# Surrogate-model predictions for known or invented materials

ML-r²SCAN+rVV10 run on amorphous Sb81Li19 oxide (remark: a learned potential made the glass) finished: tensile modulus = 79 GPa